All values below are estimates from a machine-learned model of what the named method would give, not calculations or measurements. Some random noise has been added.

Based on estimated r2SCAN, the segregation energy for an extra Ti atom between lattice sites at the plane of contact between NbCrN and Si(001) (remark: an idealized interface) is estimated at -2.9 eV.
For an interface between Os and Si(111) containing Pt at an interstitial site (remark: an idealized interface), estimated r2SCAN gives the best-site segregation energy (interface minus semiconductor interior) as -1.4 eV.
Note that the estimated r2SCAN interface segregation energy for La (fcc) on Si(110) with one B atom in place of a host Si atom at the interface (remark: an idealized interface) is -0.6 eV.
The estimated r2SCAN solute segregation energy (energy with the dopant at its preferred interface site less that with it in the semiconductor) for RhSn2 (relaxed from COD 1523795) on Si(111) with one vanadium atom in an interstitial position at the interface (remark: an idealized interface) is -1.60 eV.
Within estimated r2SCAN, the segregation energy (best interface site versus semiconductor bulk, negative values favour pile-up) for interstitial Zn where NbCrN (relaxed from COD 1528599) meets Si(001) (remark: an idealized interface) comes to -2.8 eV.
Estimated r2SCAN | the F_i defect located at the SiGe(110)/Zr2Si (relaxed from COD 2310931) boundary (remark: an idealized interface) | segregation energy (dopant energy at the best interface site minus that inside the semiconductor) | -1.97 eV
In the case of an interface between Hf2Pd (relaxed from COD 1522586) and Si(001) containing the Cr interstitial (remark: an idealized interface), the segregation energy (negative when the best interface site is more stable than a site inside the semiconductor) from estimated r2SCAN is about -2.14 eV.
Estimated r2SCAN | an extra Nb atom between lattice sites at an interface site in the V3Pd/Si(111) stack (remark: an idealized interface) | interfacial dopant segregation energy | -2.7 eV
Going by estimated r2SCAN, the interface segregation energy (lowest-energy interface site minus semiconductor bulk site) for one Co atom in an interstitial position at the buried interface of Ga-covered SiGe(110) (remark: an idealized interface) should be -2.8 eV.
Within the estimated r2SCAN approximation, the interfacial segregation energy for a single N atom replacing Ge at the interface between LaGe and Ge(110) (remark: an idealized interface) takes the value -3.8 eV.
The table lists the estimated r2SCAN segregation energy (negative when the best interface site is more stable than a site inside the semiconductor) for a single Te atom replacing Ge at the Ge(001) face beneath a layer of Pb (remark: an idealized interface) as -2.96 eV.
The interfacial segregation energy obtained with estimated r2SCAN for the Ga-on-Si substitution at the plane of contact between Mg (hcp) and Si(110) (remark: an idealized interface) is -0.5 eV.
Turning to the Zr2Si (relaxed from COD 2310931)/Ge(001) heterointerface hosting a single In atom replacing Ge (remark: an idealized interface), the estimated r2SCAN segregation energy per atom (most stable interface position minus a position inside the semiconductor) amounts to -1.0 eV.
Modelling the NbPt2 (relaxed from COD 1523673)/Si(110) interface with interstitial Li (remark: an idealized interface) with estimated r2SCAN, one finds that the segregation energy (final minus initial energy as the dopant leaves the semiconductor interior for the best interface site) is -0.89 eV.
In this work, the best-site segregation energy (interface minus semiconductor interior) for the Sc_i defect where TaNi2Ga (relaxed from COD 1522471) meets Si(110) (remark: an idealized interface) at the estimated r2SCAN level is -2.34 eV.
Checked the estimated r2SCAN bulk-to-interface transfer energy (dopant energy at the best interface site minus that in the semiconductor) for substitutional C on the Si site at the interface of Ag3Sn (relaxed from COD 9011118) on Si(001) (remark: an idealized interface) and got about -0.14 eV.
